Estimates, from a fitted model

For each compound: ML-estimated bulk modulus B [GPa]; ML-estimated thermal conductivity κ [W/(m K)]
Dy2W3S12 32.0 1.57
ZrTiNbN 172 23.9
CaH2O5S 47.3 1.90
LiTeO3 75 2.45
NaBiSi₃O₈ 59 1.52
Ba₀.₉₉Zn₀.₀₁B₂C₂ 97 20.3
Nd₂Ge₄CN₆ 114 3.94
Hg₀.₉Be₀.₁Se 56 0.70
Pnma SeFeO₃ 75 3.10
Er₂Ti₂Mo₃O₁₆ 81 1.78
Cs2BaCr2O8 34.3 1.33
P6₃/mmc GaFe₂ 141 18.4
YPt₃Ta 188 10.7
ordered SnTe₀.₇₅S₀.₂₅ 37.4 1.07
KAlCdF₆ 50 2.23
Yb₂Ta₂GaB₂₄C 212 12.8
P6₃/mmc V₆GaSiC₄ 204 12.0
Cr(BrO₃)₃ 19.3 1.77
Cu₄HfV₆O₂₁ 61 2.42
CeTi₂Al₁₂Fe₄Mo₄ 149 4.71
Tl₁.₂₄Cd₀.₇₆Mn₂O₇ 170 2.73
Co₂O₃ 236 17.2
Sr3GeO0.92Te0.08 52 0.84
Eu₃Y₅O₁₂ 142 4.57
Zn₂TeO₄ 56 1.52
ZrFeF6 10.9 1.79
TiAgNi 138 29.4
Ce₂Gd₄Al₈O₂₁ 183 3.93
LaPd₄P₁₂ 123 4.94
KLaSb₂ 33.5 6.2
CaTi₂ZnO₆ 160 2.27
CaFe₂O₁₀ 23.1 2.93